Estimates from a network trained on simulations for possibly hypothetical materials (not simulated directly)

compound, space group, method, remark, estimated Eg [eV]
GdZrGe, I4/mmm, ML-HSE, -, 0.00
GaVWO6, P42nm, ML-HSE, -, 2.51
Pb2AsS, R-3m, ML-HSE, -, 0.00
MgCoNi₂P₄O₁₄, Pbcn, ML-GW (G₀W₀@r²SCAN), -, 4.81
Cu₁₆Fe₆Al₁₇, C2, ML-HSE, -, 0.00
TiNi₁₂Ge₃, P4/mmm, ML-HSE, -, 0.00
ZrCdP₂, I4̄2d, ML-HSE, -, 1.50
Sr3ScTi2O9, P-3m1, ML-HSE, -, 0.00
KNaTeF₆, P312, ML-HSE, -, 5.46
CuSc2O4, Cm, ML-HSE, -, 3.07
Na₄Sr₂SnSe₂, P3̄m1, ML-HSE, -, 0.52
Li₂Cd₄In₂GeTeSe₉, P1̄, ML-DD-RSH-CAM with spin-orbit coupling, -, 2.08
Cs3LaBr6, P21/c, ML-HSE, -, 5.74
Cd₃SnSb₈O₂₅, P1̄, ML-GW (G₀W₀@r²SCAN), -, 3.08
ordered Ga₀.₅In₀.₅F₃, Fm3̄m, ML-HSE, -, 6.70
Hg₂AsF₆, C2/m, ML-HSE, -, 0.00
MnFe₂B₂, I4̄3m, ML-HSE, -, 0.00
SrDy₃V₂₄Cr₂O₄₀, Pmm2, ML-HSE, 4f levels left out, 1.35
NbCoNiPt, Pmmm, ML-HSE, -, 0.00
VWTaO₆, Cmmm, ML-HSE, -, 0.76
Ca₂CrTaO₆, P2₁/m, ML-HSE, -, 3.84
CuAg₉GeTeAs₇, P2₁/m, ML-HSE, -, 0.00
PdMoO₄, C2/c, ML-HSE, -, 2.78
KNaFeBr₄, P2₁, ML-HSE, -, 3.58